Learned estimates of DFT results for real and hypothetical materials:

Calculations on triclinic Ge20H12Y2O8 (space group P-1) with ML-r2SCAN+rVV10 yield an electron density of states mass of 1.3 m_e.
Calculations on monoclinic HoScIn2Ir2O12 (space group P2_1/c) with ML-r2SCAN yield an electron density of states mass of 3 m_e.